Neural-network predictions.

According to ML-r²SCAN, the GaP (110)/RhGa interface has an areal energy density of the interface of 1.03 J/m2.
According to ML-r²SCAN, the (001) surface of CrNiIr6 (space group P4/mmm) has a r2SCAN-calculated hydrogen adsorption energy ΔE_H of -0.61 eV.